These calculated values have been blurred a little, so none is exact.

The binding energy for (N_O–v_O)[+] formed from N_O[−] + v_O[2+] (energy cost of separating the pair) that approximate PBE0 assigns to a complex of nitrogen on the oxygen site and an oxygen vacancy defect in cubic Y2O3 (Ia-3, cubic) is about 1.15 eV.
With exchange and correlation described by approximate r2SCAN meta-GGA, the binding energy for (N_O–Na_Mg)[2−] formed from N_O[−] + Na_Mg[−] (energy cost of separating the pair) for a complex of nitrogen on the oxygen site and sodium on the magnesium site in periclase (MgO) is -0.89 eV.
With the approximate HSE06 hybrid DFT functional, the binding energy for Fermi energy at mid-gap (energy cost of separating the pair) for a complex of lanthanum on the zirconium site and niobium on the zirconium site in baddeleyite (ZrO2) works out to about 0.2 eV.
We consider a complex of tungsten on the hafnium site and a hafnium vacancy defect in Hf1 O4 Zr1 (Pc, monoclinic, an ordered alloy) (remark: W_Hf–v_Hf can rearrange into a lower defect; v_Hf can rearrange into a lower defect; a level of W_Hf–v_Hf may be missing), for which the approximate HSE06 hybrid DFT binding energy for Fermi energy at mid-gap (energy cost of separating the pair) is 1.73 eV.
